indium metal [Fm-3m], dilute Hf solute
functional: ML-DFT-r2SCAN
ΔH_sol (elemental solute reference): 0.2 eV

Au4 In3 [I-4m2]
functional: ML-r²SCAN+rVV10
formation enthalpy: -0.2 eV atom⁻¹

Al2 As1 Ge1 K1 [P3m1]
functional: ML-r²SCAN+rVV10
shear modulus G: 31 GPa

CaBe2N2 [I4/mcm], interstitial N
functional: ML-r²SCAN with HSE06 band edges
remark: further charges may be stable
acceptor ionization energy (0/-): 1.7 eV

technetium in aluminum at 800 K
functional: ML-DFT-r2SCAN
GB segregation free energy: -0.3 eV

As2 Ca1 K3 O8 (001) surface [C2/m]
functional: ML-DFT-r2SCAN
surface energy σ: 0.5 J m-2

Ga2 Hf1 Rh3 [P-3m1]
functional: ML-DFT-r2SCAN
predicted bandgap energy: 0.0 eV

I2 La2 O4 Si1 [P-1], Si vacancy (V_Si)
functional: ML-r²SCAN with HSE06 band edges
remark: further charges may be stable
(+/0) donor level above the valence band: 1.0 eV

Ga1 Hf1 [Cmcm], neutral Hf vacancy (V_Hf), Hf-rich
functional: ML-DFT-r2SCAN
formation enthalpy: 3.4 eV

Cu3 S4 Sc5 (0001) surface [R-3m]
functional: ML-RPBE
surface energy σ: 0.6 J m-2

Cu1 Pd3 Si4 Y2 [I4/mmm]
functional: ML-DFT-r2SCAN
plasma energy: 5.2 eV

Ba4CaTe5 [R-3m]
functional: ML-r²SCAN+rVV10
electron band mass: 0.4 m_e

AgTi2BO6 [C2/c]
functional: ML-DFT-HSE06
predicted bandgap energy: 3.7 eV

GaAsSb (Sb fraction 0.0625)/CdMgS (Cd fraction 0.125) interface, strained to GaAs0.25P0.75 (001)
functional: ML-HSE06+SOC
remark: this method failed a lab check
valence band offset (first layer relative to the second layer): 2.5 eV

ThPt3Ga [P4mm], (001) surface
functional: ML-DFT-r2SCAN
surface energy σ: 1.3 J m-2

face-centered cubic zinc metal (111) surface
functional: an ML model of the study of adsorption in HSE06 (starting from r²SCAN+rVV10's structures)
HSE06 ΔE_ads(Cl): -0.5 eV

Ag1 Co1 F8 Zr1 [C2/c]
functional: ML-r²SCAN and HSE06
static dielectric constant ε0: 9

Al0.66La0.21Hf0.13O1.278N0.191 glass
functional: ML-r²SCAN+rVV10
remark: a learned potential made the glass
density (d): 4.9 g/cm³

Mg2PdAg5 [Pbam]
functional: ML-DFT-r2SCAN
plasma energy: 6.9 eV

Co4Bi2O7 [P-1]
functional: ML-DFT-r2SCAN
electronic dielectric permittivity εel (r2SCAN meta-GGA): 6.0

Pt3Sn(111) on a zinc blende-structured SiC(110) substrate
functional: ML-r²SCAN+rVV10 with HSE06 band edges
ΦBn: 0.9 eV

SrSnO3/La0.5Y0.5ScO3 interface, strained to SrSn0.75Ti0.25O3 (001)
functional: an ML model of a dielectric-dependent hybrid+SOC
remark: this method failed a lab check
conduction band offset (second layer relative to the first layer): 2.6 eV

Cu12 Ho12 Pd3 Zn1 (101) surface [Pmmn]
functional: ML-DFT-r2SCAN
electron work function: 3.2 eV

BeSiN2 [I-42d]
functional: ML-DFT-r2SCAN
static dielectric constant ε0: 8